| Formula | Theory | Remark | Static dielectric constant |
|---|---|---|---|
| melt-quenched amorphous Si0.61Al0.39O0.72N0.72 | ML-r2SCAN meta-GGA | a learned potential made the glass | 7.9 |
| amorphous Sn63Ga32Nb5 oxide | ML-r2SCAN meta-GGA | a learned potential made the glass | 14.1 |
| amorphous Zn71Te29 oxide | ML-r2SCAN meta-GGA | a learned potential made the glass | 14.9 |
| amorphous In44Zn35W21 oxide | ML-r2SCAN meta-GGA | a learned potential made the glass | 16.0 |
| melt-quenched amorphous Ge14As38Te48 (at.%) | ML-r2SCAN meta-GGA | a learned potential made the glass | 20.9 |
| melt-quenched amorphous TiO2–WO3–Al2O3 (84.3 mol% TiO2, 14.2 mol% WO3, 1.5 mol% Al2O3) | ML-r2SCAN meta-GGA | a learned potential made the glass | 26.4 |
| melt-quenched amorphous P0.57Al0.28B0.15O1.75N0.22 | ML-r2SCAN meta-GGA | a learned potential made the glass | 4.86 |
| melt-quenched amorphous SiO2–ZrO2 (67 mol% SiO2, 33 mol% ZrO2) | ML-r2SCAN meta-GGA | a learned potential made the glass | 7.25 |
| melt-quenched amorphous (B2O3)0.382(SiO2)0.473(La2O3)0.145 | ML-r2SCAN meta-GGA | a learned potential made the glass | 7.36 |
| melt-quenched amorphous (Ga2O3)0.575(ZrO2)0.22(SiO2)0.205 | ML-r2SCAN meta-GGA | a learned potential made the glass | 11.4 |
| melt-quenched amorphous Ta0.55Hf0.27Al0.18O1.19N0.67 | ML-r2SCAN meta-GGA | a learned potential made the glass | 21.3 |
| melt-quenched amorphous Si0.51Sr0.29Al0.2O0.81N0.54 | ML-r2SCAN meta-GGA | a learned potential made the glass | 9.6 |
| amorphous As17Se18S53Bi12 | ML-r2SCAN meta-GGA | a learned potential made the glass | 12.1 |
| amorphous Sc78B22 oxynitride with 55% N | ML-r2SCAN meta-GGA | a learned potential made the glass | 20.0 |
| amorphous P23Te77 | ML-r2SCAN meta-GGA | a learned potential made the glass | 34.0 |
| amorphous Sn77Cu13Al10 oxide | ML-r2SCAN meta-GGA | a learned potential made the glass | 14.3 |